Surrogate-model predictions (not simulated directly).

We ran ML-HSE06 on an I_O center in BaBe(CO3)2 (P21/m) (remark: further charges may be stable) and found that its acceptor ionization energy (0/-) is 4.05 eV.